Properties predicted by machine learning for materials that may not exist (not simulated directly).

formula  symmetry  method  ideal solar cell efficiency for a 0.5 μm thick absorber with direct absorption only [%]
triclinic C7H4N2F2  P-1  ML-r2SCAN+rVV10 shifted to the HSE06 gap  0.2